Estimated by a model fitted to DFT

ZrIr3(111) (Pm-3m) on Mo5Si3(101) (I4/mcm) by estimated r2SCAN+rVV10 -> work of separation W_sep 4.94 J m-2
CoSi(100) (P2_13) on V3Sb(100) (Pm-3n) by estimated r2SCAN+rVV10 -> work of separation W_sep 3.67 J m-2
Fm-3m CoSi2(110) on Fm-3m ZrO2(110) by estimated r2SCAN+rVV10 (remark: this method failed a lab check: work of separation) -> work of separation W_sep 1.75 J m-2
CuAl(001) (C2/m) on InTe(100) (Fm-3m) by estimated r2SCAN+rVV10 -> work of separation W_sep 1.31 J m-2
Ag(001)/VC(110) by estimated r2SCAN+rVV10 (remark: this method has passed no lab check, and failed one on pairs that react) -> work of separation W_sep 2.47 J m-2
Al(111) (Fm-3m) on Ba3MgNb2O9(0001) (P-3m1) by estimated r2SCAN+rVV10 (remark: this method failed a lab check: work of separation) -> work of separation W_sep 1.27 J m-2
Ru(0001) (P6_3/mmc) on Ta5N6(0001) (P6_3/mcm) by estimated r2SCAN+rVV10 -> work of separation W_sep 3.07 J m-2
Pm-3m TmAu(110) on R-3m KDyS2(0001) by estimated r2SCAN+rVV10 (remark: this method failed a lab check: work of separation) -> work of separation W_sep 0.34 J m-2